These calculated values have been blurred a little, so none is exact

* monoclinic HfO2, vacant oxygen site neighboring a tungsten substitutional on hafnium (Va_O–W_Hf): approximate HSE06 (remark: some electrons of W_Hf–v_O(-3) may be the host's own) transition level above valence band (-2/-3) 5.12 eV
* 4H-SiC (space group P63mc), S on C's site next to interstitial N: approximate HSE06 (remark: N_i can rearrange into a lower defect) binding energy (positive if they attract) (S_C(0) + N_i(-1) → S_C–N_i(-1)) 0.71 eV
* wurtzite AlN (space group P63mc), Ge on Al's site next to interstitial H: approximate HSE06 transition level above valence band (+2/0) 3.35 eV
* low quartz (SiO2), fluorine substitutional on oxygen neighboring a carbon substitutional on oxygen (F_O–C_O): approximate HSE06 (remark: C_O–F_O(+1) has rearranged away from the named sites) binding energy (positive if they attract) (C_O(0) + F_O(+1) → C_O–F_O(+1)) 0.84 eV
* β-Ga2O3 (space group C2/m), Mg on Ga's site next to Sn on Ga's site: approximate HSE06 binding energy (positive if they attract) (Mg_Ga(-1) + Sn_Ga(+1) → Mg_Ga–Sn_Ga(0)) 0.55 eV
* θ-Al2O3 (space group C2/m, no. 12), silicon substitutional on aluminum neighboring a hafnium substitutional on aluminum (Si_Al–Hf_Al): approximate HSE06 binding energy (positive if they attract) (Fermi level at the conduction band's bottom) 1.25 eV
* zincblende GaAs (space group F-43m, no. 216), zinc substitutional on gallium neighboring a nitrogen substitutional on arsenic (Zn_Ga–N_As): approximate HSE06 binding energy (positive if they attract) (Fermi level at the conduction band's bottom) 0.57 eV
* diamond cubic Si (space group Fd-3m, no. 227), fluorine in an interstitial position neighboring substitutional indium (F_i–In_Si): approximate HSE06 binding energy (positive if they attract) (Fermi level at mid-gap) 1.06 eV
* wurtzite GaN, indium substitutional on gallium neighboring an arsenic substitutional on nitrogen (In_Ga–As_N): approximate HSE06 binding energy (positive if they attract) (Fermi level at the valence band's top) -0.12 eV